Within ML-r²SCAN, orthorhombic Sc$_{4}$Zr$_{4}$B$_{13}$ (Imm2) is found to have a plasma energy of 3.80 eV. monoclinic Ga$_{8}$CuAu$_{2}$ (C2/m) was studied in ML-r²SCAN, where its plasma energy equals 5.82 eV. orthorhombic PdCo$_{9}$Nb$_{2}$TaPa$_{3}$ (Cmmm) was studied in ML-r²SCAN, where its plasma energy equals 2.61 eV. Co3Si2 (P-3m1) was studied in ML-r²SCAN, where its plasma energy equals 4.75 eV. Within ML-r²SCAN, LaSc2In4MoRh10 (Cmc21) is found to have a plasma energy of 2.26 eV. Within ML-r²SCAN, rhombohedral PtRh$_{2}$Y$_{4}$ (R-3m) is found to have a plasma energy of 4.06 eV. TmNiIn4 (#63) was studied in ML-r²SCAN, where its plasma energy equals 4.32 eV. tetragonal Ag$_{4}$CuSc$_{5}$ (P4/mmm) was studied in ML-r²SCAN, where its plasma energy equals 4.98 eV. Ca24Mn3NiAu8 (I-4) was studied in ML-r²SCAN, where its plasma energy equals 1.75 eV. Within ML-r²SCAN, VMo2 (Amm2) is found to have a plasma energy of 6.86 eV. monoclinic NbMnTe$_{2}$ (P2$_{1}$/m) was studied in ML-r²SCAN, from the Fermi surface, where its mean plasma energy ħω_p equals 1.63 eV. monoclinic Rh$_{3}$BaAs$_{2}$ (C2/m) was studied in ML-r²SCAN, from the Fermi surface, where its mean plasma energy ħω_p equals 2.36 eV. Mg14CdSb (Amm2) was studied in ML-r²SCAN, where its plasma energy equals 4.89 eV. monoclinic Pd$_{2}$Ni$_{6}$Cu$_{4}$Zn$_{8}$Lu (C2) was studied in ML-r²SCAN, where its plasma energy equals 4.32 eV. CeNbGe9Ru (I4mm) was studied in ML-r²SCAN, where its plasma energy equals 2.00 eV. Within ML-r²SCAN, Ca3In2Al (Cmmm) is found to have a plasma energy of 5.83 eV. Within ML-r²SCAN, tetragonal InZr$_{2}$FeN (P4/mmm) is found to have a plasma energy of 3.08 eV. Within ML-r²SCAN, Sr2Pt2Ag (C2/c) is found to have a plasma energy of 3.11 eV. Within ML-r²SCAN, orthorhombic Al$_{2}$IrCa (Cmcm) is found to have a plasma energy of 4.49 eV. monoclinic La$_{3}$P$_{3}$Ru$_{3}$Pt$_{2}$Rh$_{5}$ (P2$_{1}$/m) was studied in ML-r²SCAN, where its plasma energy equals 2.73 eV. orthorhombic Fe$_{2}$Mg$_{3}$Y$_{2}$ (Cmmm) was studied in ML-r²SCAN, where its plasma energy equals 3.50 eV. rhombohedral Al$_{7}$Au$_{3}$La (R-3c) was studied in ML-r²SCAN, where its plasma energy equals 3.41 eV. tetragonal Sr$_{3}$Ca$_{3}$Si$_{2}$Sn$_{4}$Ir$_{6}$ (P4mm) was studied in ML-r²SCAN, where its ħω_p (r²SCAN) equals 2.75 eV. Within ML-r²SCAN, rhombohedral AuPdRh$_{2}$Ir$_{4}$ (R-3m) is found to have a plasma energy of 6.38 eV. hexagonal Sn$_{3}$NiZr$_{2}$ (P6$_{3}$/mmc) was studied in ML-r²SCAN, from the Fermi surface, where its mean plasma energy ħω_p equals 2.50 eV. Within ML-r²SCAN, cubic GaHfCu$_{2}$ (Fm-3m) is found to have a plasma energy of 5.89 eV. trigonal InAu$_{6}$La$_{2}$ (P-3m1) was studied in ML-r²SCAN, where its plasma energy equals 4.31 eV. Within ML-r²SCAN, tetragonal Al$_{4}$CoY$_{2}$Si$_{2}$ (I4/mmm) is found to have a plasma energy of 3.15 eV. Within ML-r²SCAN+rVV10, orthorhombic Bi$_{4}$Ti$_{3}$Ca (Fmmm) is found to have a plasma energy of 2.34 eV. Within ML-r²SCAN, monoclinic Rh$_{2}$Sc$_{3}$Ge$_{4}$ (C2/m) is found to have a plasma energy of 2.86 eV. tetragonal GaPtMg$_{2}$Ba (I4mm) was studied in ML-r²SCAN, where its plasma energy equals 4.54 eV. Ti3ZnB4 (P-6m2) was studied in ML-r²SCAN, where its plasma energy equals 3.64 eV.